crystal, symmetry, case, method, result
AcNi26Si2Al8Ga3N8, Pm, (010) surface, an ML model of the study of adsorption in HSE06+D4 (starting from r²SCAN's structures), HSE06+D4 adsorption energy of hydrogen -0.9 eV
Al6 Rh5, Immm, (010) slab, ML-RPBE, RPBE Ead(OH) -0.6 eV
Ba1 C1 N3 Ti3, R3m, (011̄5) slab, ML-RPBE, RPBE-calculated hydrogen adsorption energy ΔE_H* -0.6 eV
Li7 Zn1, Fm3̄m, (111) slab, ML-r2SCAN, E_ads(H) from r2SCAN -0.7 eV